Estimates for ideal, clean interfaces

According to surrogate r2SCAN+rVV10, the Fe(110)/Nb₂AlC(0001) interface has a work of separation of 5.18 J/m².
According to surrogate r2SCAN+rVV10, Cd(0001) on B-ended MgB2(0001) (aluminium diboride structure) (remark: this method has passed no lab check, and failed one on pairs that react) has a work of separation of 2.14 J/m².
According to surrogate r2SCAN+rVV10, the HfN(100)/Co₂Si(100) interface has a work of separation of 4.37 J/m².
According to surrogate r2SCAN+rVV10, Al₃Sc(111)/B-terminated MgB₂(101̄4) (remark: this method has passed no lab check, and failed one on pairs that react) has a work of separation of 1.94 J/m².
According to surrogate r2SCAN+rVV10, the Ir(110)/SiS₂(010) interface (remark: this method failed a lab check: work of separation) has a work of separation of 1.33 J/m².
According to surrogate r2SCAN+rVV10, the Tc(101̄0)/Nb₃B₂(111) interface has a work of separation of 5.63 J/m².
At the surrogate r2SCAN+rVV10 level, P63/mmc Tm(10-11) on P63/mcm Ti5Si3(0001) shows a work of separation of 2.92 J/m².
According to surrogate r2SCAN+rVV10, the HoAs(100)/V(100) interface has a work of separation of 2.74 J/m².
At the surrogate r2SCAN+rVV10 level, P42/mnm IrO2(100) on Pnma YScO3(001) (remark: this method failed a lab check: work of separation) shows a work of separation of 3.58 J/m².
According to surrogate r2SCAN+rVV10, the NbRu(101)/CuPN₂(101) interface (remark: this method failed a lab check: work of separation) has a work of separation of 3.49 J/m².
At the surrogate r2SCAN+rVV10 level, the ThIr₅(101̄0)/MgSiAs₂(110) interface (remark: this method failed a lab check: work of separation) shows a work of separation of 3.22 J/m².
At the surrogate r2SCAN+rVV10 level, the SrSn₂As₂(0001)/Pd₃B(010) interface shows a work of separation of 1.79 J/m².
According to surrogate r2SCAN+rVV10, P42/mnm CoGa3(001) on Pm-3m BaZrO3(100) (remark: this method failed a lab check: work of separation) has a work of separation of 1.5 J/m².
According to surrogate r2SCAN+rVV10, P-3m1 Ta2C(0001) on Cmcm NbB(111) has a work of separation of 5.3 J/m².
At the surrogate r2SCAN+rVV10 level, Co(0001)/Si-terminated Mo₅Si₃(110) (remark: this method has passed no lab check, and failed one on pairs that react) shows a work of separation of 4.25 J/m².
According to surrogate r2SCAN+rVV10, the β-Co(100)/W₂B(211) interface has a work of separation of 5.03 J/m².
At the surrogate r2SCAN+rVV10 level, NiAl(110) on Pt-ended PtCoO2(0001) (delafossite structure) (remark: this method has passed no lab check, and failed one on pairs that react) shows a work of separation of 5.41 J/m².
According to surrogate r2SCAN+rVV10, the Na(110)/Pd₃Sn(100) interface has a work of separation of 1.76 J/m².
At the surrogate r2SCAN+rVV10 level, Pm-3m FeCo(110) on F-43m AlSb(100) (remark: this method failed a lab check: work of separation) shows a work of separation of 2.14 J/m².
According to surrogate r2SCAN+rVV10, the Ir₂Si(001)/Ge(111) interface (remark: this method failed a lab check: work of separation) has a work of separation of 2.71 J/m².
According to surrogate r2SCAN+rVV10, Im-3m Mo(110) on P-3m1 CaMg2Sb2(0001) (remark: this method failed a lab check: work of separation) has a work of separation of 1.84 J/m².
At the surrogate r2SCAN+rVV10 level, the Zr₂N₂S(0001)/SiC(111)B (F4̄3m) interface shows a work of separation of 1.59 J/m².
According to surrogate r2SCAN+rVV10, Ce(001)/WO₃(1̄01) (remark: this method failed a lab check: a work of adhesion's change between two substrates) has a work of separation of 2.13 J/m².
At the surrogate r2SCAN+rVV10 level, Fm-3m Yb(110) on Ama2 Sr2GeSe4(010) (remark: this method failed a lab check: work of separation) shows a work of separation of 2.06 J/m².